Estimated by a model fitted to DFT

fcc Rh(110)/orthorhombic Ta5B6(010) junction
functional: surrogate r²SCAN+rVV10
work of separation (WoS): 5.65 J/m²

cubic TiRu(110)/orthorhombic Ag2O3(010) junction
functional: surrogate r²SCAN+rVV10
remark: this method failed a lab check: work of separation
work of separation (WoS): 9.07 J/m²